Machine-learning estimates, not calculations

At the ML-estimated HSE06 level, the Cd-Si pair (Cd_Hf–Si_Hf) in monoclinic hafnium oxide shows an association energy (Fermi level at the host's own trapped hole's level, energy released on pairing) of 0.63 eV.

At the ML-HSE06 level, the B-F pair (B_C–F_C) in 4H-silicon carbide (remark: shallow levels aren't counted) shows a (2+/0) level relative to the valence band maximum of 1.41 eV.

According to ML-predicted HSE06, Al on O's site next to C on Al's site in α-Al2O3 [R-3c] has an association energy (neutral pair from neutral constituents, energy released on pairing) of 5.35 eV.

At the ML-predicted HSE06 level, the C-Hf pair (C_N–Hf_Ga) in wurtzite gallium nitride [P63mc] (remark: shallow levels aren't counted) shows a (+/0) level's depth below the conduction band minimum of 2.88 eV.

At the ML-predicted HSE06 level, Ag on Si's site next to vanadium (V, which isn't a vacancy) on Si's site in diamond cubic Si [Fd-3m] shows an association energy (Ag_Si^- + vanadium_Si^0 ⇌ (Ag_Si–vanadium_Si)^-, energy released on pairing) of 1.47 eV.

At the estimated HSE06 level, the P-vacancy pair (P_Ga–Vac_O) in monoclinic gallium oxide (remark: shallow levels aren't counted) shows a (4+/2+) level relative to the valence band maximum of 2.3 eV.

At the ML-predicted HSE06 level, S on O's site next to interstitial Na in monoclinic ZrO2 [P21/c] (remark: shallow levels aren't counted) shows a (7+/5+) level relative to the valence band maximum of 0.8 eV.

According to ML-predicted HSE06, Mg on Si's site next to interstitial O in alpha-quartz SiO2 [P3221] (remark: shallow levels aren't counted) has a (2-/4-) level relative to the valence band maximum of 5.87 eV.

At the estimated HSE06 level, the O-Li pair (O_C–Li_i) in diamond (carbon) (remark: shallow levels aren't counted) shows a (2+/+) level's depth below the conduction band minimum of 5.09 eV.

According to ML-HSE06, the Ge-La pair (Ge_Al–La_Al) in wurtzite aluminum nitride has an association energy (Ge_Al^- + La_Al^0 ⇌ (Ge_Al–La_Al)^-, energy released on pairing) of 0.45 eV.